Estimated by a model fitted to DFT

According to ML-HSE06, a nearest-neighbor pair of a fluorine atom at an interstitial site and a Ni_C substitution in 3C-SiC (remark: shallow levels aren't counted) has a +2/+1 transition level relative to the CBM (downward) of 1.63 eV. According to ML-predicted HSE06, one Fe atom in place of a host Al atom in the first coordination shell of an extra O atom between lattice sites in wurtzite AlN (remark: shallow levels aren't counted) has a ε(0/-2) measured down from the conduction band edge of 2.65 eV. At the ML-estimated HSE06 level, a complex of Mn replacing an Al atom and a vacancy on the O site in α-Al2O3 (remark: shallow levels aren't counted) shows a charge transition level (-2/-3) below the conduction band minimum of 0.01 eV. At the ML-predicted HSE06 level, Si at a Hf site next to interstitial Fe in monoclinic HfO2 (remark: shallow levels aren't counted) shows a depth of the +3/+2 level below the CBM of 3.84 eV. According to surrogate HSE06, substitutional hafnium on the silicon sublattice beside iron replacing a silicon atom in low quartz (SiO2) (remark: shallow levels aren't counted) has a depth of the 0/-1 level below the CBM of 5.26 eV.